Machine-learning estimates for real and hypothetical materials (not first-principles results):

We ran ML-r²SCAN on Ni45Ga23B32 metallic glass (remark: a learned potential made the glass) and found that its formation energy relative to the pure elements is -0.2 eV atom⁻¹.
We ran an ML model of a learned potential on amorphous Sb17Si14Se69 and found that its dens. is 4.2 g/cc.
We ran ML-r²SCAN on Au6Cu7 in R-3m and found that its K_0 is 151 GPa.
We ran an ML model of the study of adsorption in HSE06 (starting from r2SCAN's structures) on a (110)-oriented CdAg2GeTe4 surface in I-4 and found that its energy of hydrogen adsorption with the Heyd–Scuseria–Ernzerhof (HSE06) functional is 0.5 eV.
When Sc on an InAs(001) substrate is calculated with ML-r²SCAN, the areal energy density of the interface is -2.7 J/m².
We ran ML-r²SCAN on a neutral Re vacancy in Cu3Re in Pm-3m (Re-rich) and found that its defect formation enthalpy ΔH_f is 0.6 eV.
We ran ML-r²SCAN on Bi3Lu on amorphous Al2O3 with 4.5 O/nm² between them (remark: a learned potential made the glass) and found that its W_sep (unrelaxed) is 2.9 J/m².
When Be3Tc on amorphous ZrO2 is calculated with ML-r²SCAN (remark: a learned potential made the glass), the W_sep (unrelaxed) is 3.4 J/m².